Surrogate-model predictions

{"compound": "HfO2 (hafnium oxide)", "space_group": "No. 29", "system": "nearest-neighbor Al(Hf)–Cr(i) pair", "method": "surrogate DFT-HSE06", "remark": "shallow levels aren't counted", "transition level above valence band (+1/0) [eV]": 3.35}